Machine-learning estimates, not calculations

Task: estimate the estimated r2SCAN+rVV10 result for a film of hexagonal MoN (10$\bar{1}$0) on hexagonal LiPd (10$\bar{1}$0).
Answer: work of separation 2.8 J m⁻²

Q: What does estimated r2SCAN+rVV10 give for a film of scheelite-type CaZnF$_4$ (001) on cubic Cu$_3$VS$_4$ (100)?
A: The work of separation is 0.7 J m⁻².